These calculated values have been blurred a little, so none is exact

{"compound": "β-Ga2O3", "space_group": "C2/m", "system": "one S atom in place of a host O atom next to the Fe_Ga substitutional defect", "method": "approximate HSE06", "remark": "Fe_Ga–S_O(+5) may not be converged; the host may rearrange around Fe_Ga–S_O(+5); S_O(+4) may not be converged; the host may rearrange around S_O(+4)", "binding energy (positive if they attract) (Fe_Ga(+1) + S_O(+4) → Fe_Ga–S_O(+5)) [eV]": 0.41}
{"compound": "2H-AlN", "system": "1NN complex of one O atom in place of a host N atom with Si on the Al sublattice", "method": "approximate HSE06", "binding energy of the neutral pair [eV]": 2.59}
{"compound": "wurtzite GaN", "system": "carbon on the gallium site paired with substitutional manganese on the gallium sublattice", "method": "approximate HSE06", "pair binding energy at total charge +1 [eV]": 0.41}
{"compound": "silicon", "system": "complex of In on the Si site and a Pt atom occupying a Si site", "method": "approximate HSE06", "energy gain upon In_Si(-1) + Pt_Si(0) → In_Si–Pt_Si(-1) [eV]": 1.01}
{"compound": "4H-SiC", "system": "nearest-neighbour configuration of O at a site normally held by C and As substituting for Si", "method": "approximate HSE06", "binding energy for As_Si(+1) + O_C(+2) → As_Si–O_C(+3) [eV]": -1.38}
{"compound": "wurtzite ZnO", "system": "Li on the Zn sublattice next to the Ag-on-Zn substitution", "method": "approximate HSE06", "remark": "a level of Li_Zn(0) may be missing; Li_Zn probably holds its hole too weakly here", "binding energy with pair and constituents neutral [eV]": 0.2}
{"compound": "monoclinic HfO2", "space_group": "P21/c", "system": "complex of Ba at a Hf site and a W_Hf substitution", "method": "approximate HSE06", "energy lowering upon pairing, Ba_Hf(-2) + W_Hf(0) → Ba_Hf–W_Hf(-2) [eV]": 0.14}
{"compound": "alpha-Al2O3", "system": "complex of C occupying one O site and Mg occupying one Al site at nearest-neighbour separation", "method": "approximate HSE06", "binding energy (positive if they attract) (C_O(+3) + Mg_Al(-1) → C_O–Mg_Al(+2)) [eV]": 1.55}
{"compound": "β-Si3N4", "system": "H at an interstitial site and a single Ti atom replacing Si side by side", "method": "approximate HSE06", "binding energy (positive if they attract) (Ti_Si(-1) + H_i(-1) → Ti_Si–H_i(-2)) [eV]": -0.09}
{"compound": "InGaZnO4", "space_group": "P2/m", "system": "nearest-neighbor pair of a vacant zinc site and substitutional hafnium on the indium sublattice, an ordered alloy", "method": "approximate HSE06", "binding energy (positive if they attract) (Hf_In(+1) + v_Zn(-2) → Hf_In–v_Zn(-1)) [eV]": 0.83}
{"compound": "cubic diamond (C)", "system": "Si at a C site next to a Si_C substitution", "method": "approximate HSE06", "binding energy evaluated at mid-gap [eV]": -3.02}